crystal; symmetry; functional; remark; result
CuScO; R-3m; ML-DFT-r2SCAN; -; G 42.5 GPa
non-crystalline (HfO2)0.497(ZrO2)0.36(Lu2O3)0.058(TiO2)0.085; -; ML-r2SCAN+rVV10; a learned potential made the glass; tensile modulus 139 GPa